Yb2Ni2Si5 (P4/mmm), (001) surface | ML-RPBE | adsorption energy of S by RPBE: -2.0 eV
palladium telluride Pd2Te3 (#167), (10-14) surface | ML-RPBE | adsorption energy of H by RPBE: 0.4 eV
tungsten oxide W2O (#194), (0001) surface | ML-r2SCAN meta-GGA | adsorption energy of NH3 by r2SCAN: -1.1 eV
Al-Ir-Au-Mn compound Al8IrAu7Mn8 (#216), (111) surface | ML-RPBE | adsorption energy of N by RPBE: -0.1 eV
yttrium iron oxide Y2FeO5 (#14), (100) surface | an ML model of the study of adsorption in HSE06 (starting from r2SCAN+rVV10's structures) | adsorption energy of CO by HSE06: -0.4 eV
magnesium scandium oxide Mg4ScO5 (#166), (01-18) surface | ML-RPBE | adsorption energy of H by RPBE: -0.6 eV
Fe3Co3SiB2Rh3(101) surface (#139) | ML-RPBE | adsorption energy of H by RPBE: -0.5 eV
calcium cadmium arsenide Ca7Cd2As6 (#1), (110) surface | ML-RPBE | adsorption energy of H by RPBE: 0.3 eV
Ca3NiO4 (I4/mmm), (112) surface | an ML model of the study of adsorption in HSE06+D4 (starting from r2SCAN's structures) | adsorption energy of H by HSE06+D4: -0.7 eV
hafnium zirconium nitride Hf3Zr2N4 (#12), (101) surface | ML-RPBE | adsorption energy of H by RPBE: -0.5 eV
nickel tungsten oxide NiWO4 (#88), (001) surface | an ML model of the study of adsorption in HSE06+D4 (starting from r2SCAN's structures) | adsorption energy of O by HSE06+D4: 3.7 eV
La-Mn-Ni-Sn compound La6Mn3Ni3Sn4 (#99), (110) surface | ML-RPBE | adsorption energy of O by RPBE: -2.3 eV
beryllium zinc tin sulfide Be2ZnSnS4 (#31), (010) surface | ML-RPBE | adsorption energy of H by RPBE: 1.2 eV
gallium aluminum arsenide Ga2AlAs3 (#31), (010) surface | an ML model of the study of adsorption in HSE06 (starting from r2SCAN+rVV10's structures) | adsorption energy of S by HSE06: 0.3 eV
AlSn4Bi (C2/m), (111) surface | an ML model of the study of adsorption in HSE06 (starting from r2SCAN's structures) | adsorption energy of S by HSE06: -0.6 eV
Mn5Fe5Au2 (Cm), (100) surface | ML-RPBE | adsorption energy of H by RPBE: -0.3 eV